Estimated by a model fitted to DFT

bulk 2H-WSe₂ (P6₃/mmc), migration of the boron interstitial, -1 charge state by surrogate r2SCAN meta-GGA → migration barrier 1.25 eV
4H-SiC (P6₃mc), migration of the niobium interstitial, neutral by ML-predicted HSE06 hybrid DFT → migration barrier 2.36 eV
ZnTe (F-43m), Be migration by the vacancy mechanism, zinc-blende, on Zn's site, paired with a vacancy of Zn, charge -2 by surrogate r2SCAN meta-GGA → migration barrier 1.49 eV
monoclinic HfO₂ (P2₁/c), migration of the sulfur interstitial, neutral by ML-predicted HSE06 hybrid DFT → migration barrier 1.79 eV
anatase TiO₂ (I4₁/amd), diffusion of the Be_Ti-V_Ti complex, -6 charge state by ML-predicted r2SCAN meta-GGA → migration barrier 1.91 eV
bixbyite Y₂O₃ (Ia-3), migration of the sodium interstitial, +1 charge state by surrogate r2SCAN meta-GGA → migration barrier 1.36 eV
α-quartz GeO₂ (P3₁21), migration of the manganese interstitial, +3 charge state by ML-estimated r2SCAN meta-GGA → migration barrier 0.41 eV
rhombohedral TaLiO₃ (R3c), migration of the platinum interstitial, neutral by estimated HSE06 hybrid DFT → migration barrier 1.31 eV
Ga2O3 (C2/m), Hf migration by the interstitial mechanism, β-phase, charge +2 by ML-predicted HSE06 hybrid DFT → migration barrier 1.98 eV
zincblende GaAs (F-43m), diffusion of the Ba_Ga-V_Ga complex, -4 charge state by ML-estimated r2SCAN meta-GGA → migration barrier 2.44 eV
rocksalt TiC (Fm-3m), diffusion of the Bi_C-V_C complex by estimated r2SCAN meta-GGA → migration barrier 5.15 eV
zincblende ZnSe (F-43m), migration of the iron interstitial, neutral by surrogate HSE06 hybrid DFT → migration barrier 0.49 eV